Crystal & Space group & Theory & Remark & Predicted band gap [eV] \\
\hline
rhombohedral MnHTeBr & R3m, rhombohedral & ML-DFT-HSE06 & - & 2.37 \\
orthorhombic ZrTeMo₂O₈ & Cmc2₁, orthorhombic & ML-DFT-HSE06 & - & 2.04 \\
orthorhombic GdNaRb₂As₂ & Cmce, orthorhombic & ML-HSE06+D3 & - & 1.72 \\
cubic Ba₃ZnSe₄ & P4̄3n, cubic & ML-DFT-HSE06 & - & 2.72 \\
monoclinic Y₂WO₁₀Te₂ & Cc, monoclinic & ML-DFT-HSE06 & - & 4.52 \\
orthorhombic ZrBe₄N₄ & Pnma, orthorhombic & ML-DFT-HSE06 & - & 2.97 \\
monoclinic Si₄₁C₃₉ & Cm, monoclinic & ML-DFT-HSE06 & - & 2.48 \\
Mo3W2Se10 & I4/mmm & ML-HSE06+D3 & - & 1.31 \\
orthorhombic Hf₂Ca₃O₇ & Cmcm, orthorhombic & ML-DFT-HSE06 & - & 5.51 \\
monoclinic HgSrNaKSbAs & C2/m, monoclinic & ML-HSEsol & - & 0.74 \\
trigonal ZnCaPbCl₆ & P3̄1c, trigonal & ML-DFT-HSE06 & - & 4.94 \\
tetragonal Ca₃O₄ & P4₂/mbc, tetragonal & ML-DFT-HSE06 & - & 4.80 \\
Au2Br & Cmcm & ML-DFT-HSE06 & - & 0.00 \\
tetragonal Au₂Pd₅Sb & I4/mcm, tetragonal & ML-DFT-HSE06 & - & 0.00 \\
orthorhombic C₂H₇N₄KO₂ & Pnma, orthorhombic & ML-DFT-HSE06 & - & 6.26 \\
monoclinic FeSb₃O₆ & Cc, monoclinic & ML-DFT-HSE06 & - & 2.89 \\
monoclinic Zr₃Cd₂O₈ & C2/m, monoclinic & ML-DFT-HSE06 & - & 4.74 \\
rhombohedral Mg₂Li₆GeS₆ & R3̄, rhombohedral & ML-DFT-HSE06 & - & 3.47 \\
monoclinic Cs₂KZn₂H₅C₄O₁₄ & P2₁/c, monoclinic & ML-DFT-HSE06 & - & 6.29 \\
monoclinic CoHg₂O₂F₂ & C2, monoclinic & ML-DFT-HSE06 & - & 1.94 \\
Y4TiO4Se4 & C2/m & ML-DFT-HSE06 & - & 0.97 \\
orthorhombic In₃Mn₂Ge₂Te₃ & Pnnm, orthorhombic & ML-DFT-HSE06 & - & 0.35 \\
hexagonal CuRbSe & P6₃/mmc, hexagonal & ML-DFT-HSE06 & - & 1.25 \\
tetragonal SrKN & P4/nmm, tetragonal & ML-G0W0 with spin-orbit coupling & - & 1.60 \\
monoclinic LaMoO₄F (lanthanum fluoride molybdate) & C2/m, monoclinic & ML-DFT-HSE06 & - & 5.43 \\
monoclinic Bi₄SrO₉ & P2/c, monoclinic & ML-GW (G₀W₀@r2SCAN) & - & 2.61 \\
monoclinic Na₃Fe₂V₃O₁₂ & C2/c, monoclinic & ML-DFT-HSE06 & - & 3.61 \\
orthorhombic DyCsSb₂Se₅ & Pnma, orthorhombic & ML-DFT-HSE06 & 4f levels left out & 1.66 \\
triclinic Be₄Ra₃BaTe₂O₆ & P1̄, triclinic & ML-HSEsol & - & 3.22 \\
RbNbO3 & Cmcm & ML-DFT-HSE06 & - & 4.85 \\
monoclinic Pd₃Sr₂BaSeS₂O₁₈ & C2/c, monoclinic & ML-DFT-HSE06 & - & 3.15 \\
tetragonal GaY₅Se₄ & I4/m, tetragonal & ML-DFT-HSE06 & - & 0.00 \\